Surrogate-model predictions

ML-predicted HSE06 predicts that migration of interstitial Se in Si3N4 (P63/m) (β-phase, charge -2) has a migration energy of 0.21 eV.
ML-HSE06 predicts that a complex of Cl at an interstitial site and an interstitial H atom at nearest-neighbour separation in diamond cubic Si has a pair binding energy at total charge 0 of 1.72 eV.
estimated HSE06 gives a single I atom replacing N as a nearest neighbour of P on the N sublattice in wurtzite GaN a binding energy of the complex formed via I_N(0) + P_N(0) → I_N–P_N(0) of 0.14 eV.
ML-HSE06 gives Mn on Mg's site next to Na on Mg's site in MgO (Fm-3m) a binding energy (attraction positive) for Mn_Mg(0) + Na_Mg(-1) → Mn_Mg–Na_Mg(-1) of 0.02 eV.
ML-estimated HSE06 gives Li on Zr's site next to Ti on Hf's site in Hf0.5Zr0.5O2 in hafnia's polar orthorhombic form, with Hf and Zr in alternate (001) planes a charge-conserving binding energy for Li_Zr(0) + Ti_Hf(0) → Li_Zr–Ti_Hf(0) of 0.35 eV.
estimated HSE06 gives Fe at a site normally held by Si directly beside a single Nb atom replacing Si in alpha-quartz SiO2 (P3221) (remark: shallow levels aren't counted) a ε(-1/-2) − E_V of 6.9 eV.
estimated HSE06 predicts that a complex of an interstitial Ni atom and Ge substituting for Si at nearest-neighbour separation in 4H-SiC has a binding energy of the complex formed via Ge_Si(0) + Ni_i(+2) → Ge_Si–Ni_i(+2) of -0.03 eV.
ML-estimated hybrid DFT (HSE06) gives strontium replacing hafnium next to interstitial vanadium in HfO$_{2}$ (Pca2$_{1}$, orthorhombic) (remark: shallow levels aren't counted) a (+/0) defect level above the top of the valence band of 2.99 eV.
ML-predicted r2SCAN predicts that vacancy-assisted I on O sites (with V_O), q = +1 in Y2O3 (bixbyite) has a diffusion barrier of 2.83 eV.
ML-estimated HSE06 gives the 1NN complex of Ge at a site normally held by Ga with As at a site normally held by Ga in beta-Ga2O3 a complex binding energy with E_F at the conduction band's bottom of 0.04 eV.
estimated r2SCAN gives the interstitial Mo atom carrying total charge +1 in HfSiO4 (I41/amd) (zircon-type) a migration enthalpy of 0.86 eV.
ML-r2SCAN predicts that interstitially diffusing As in the +3 charge state in Sc2O3 (Ia-3) (bixbyite) has a long-range migration barrier of 1.95 eV.
estimated HSE06 predicts that Pt on Ge's site next to a vacancy of Ge in germanium has a complex binding energy with E_F at the valence band's top of 1.57 eV.
ML-predicted HSE06 predicts that the first-neighbour pair formed by a single Re atom replacing Ga and the Ca_In substitutional defect in CuAu-type InGaAs2 (an ordered alloy) has a pair binding energy (Ca_In(-1) + Re_Ga(+2) → Ca_In–Re_Ga(+1)) of 0.52 eV.
ML-HSE06 predicts that a Hf atom occupying an Al site paired with an extra, interstitial Cu atom in α-Al2O3 has a fixed-charge binding energy (q = 0) of 2.08 eV.
ML-estimated HSE06 gives the C_N-K_i complex in wurtzite AlN a binding energy evaluated at the conduction band's bottom of 0.75 eV.